Formula, Space group, Theory, Shear modulus [GPa]
Mn3O, "P6322, no. 182", ML-DFT (r2SCAN), 56